| compound | space group | theory | effective mass of electrons [m_0] |
|---|---|---|---|
| CsReO4 | Pbcn | ML-r²SCAN+rVV10 | 6.3 |